Estimates for ideal, clean interfaces

NbC(100)/LaVO4(010) interface by estimated r2SCAN+rVV10 (remark: this method failed a lab check: work of separation) -> work of separation 0.93 J m⁻²
R-3m RbTmS2(0001) on P-3m1 MgO2H2(0001) by estimated r2SCAN+rVV10 -> work of separation 0.2 J m⁻²
FeCo(110)/CuSbS2(001) interface by estimated r2SCAN+rVV10 (remark: this method failed a lab check: work of separation) -> work of separation 2.35 J m⁻²
I4/mmm Sr4P2O(101) on P3121 B2O3(01-11) by estimated r2SCAN+rVV10 -> work of separation 1.11 J m⁻²
P4/mmm PdHg(110) on I4/mmm WSi2(101) by estimated r2SCAN+rVV10 -> work of separation 2.47 J m⁻²
bcc W(111)/Cu(100) interface by estimated r2SCAN+rVV10 -> work of separation 3.83 J m⁻²
TiN(100)/Ta5B6(111) interface by estimated r2SCAN+rVV10 -> work of separation 2 J m⁻²
Pm-3m NiAl(110) on Im-3m Nb(111) by estimated r2SCAN+rVV10 -> work of separation 3.57 J m⁻²
rhombohedral LaAlO3(01-12)/InPO4(011) interface by estimated r2SCAN+rVV10 -> work of separation 1.73 J m⁻²
Sr(10-10)/Li2CeP2(0001) interface by estimated r2SCAN+rVV10 (remark: this method failed a lab check: work of separation) -> work of separation 1.26 J m⁻²
Nb(110) on Mo2C(110) (ζ-Fe2N structure) by estimated r2SCAN+rVV10 (remark: this method has passed no lab check, and failed one on pairs that react) -> work of separation 4.52 J m⁻²
LaLuO3(100)/VFeSb(110) interface by estimated r2SCAN+rVV10 -> work of separation 2.14 J m⁻²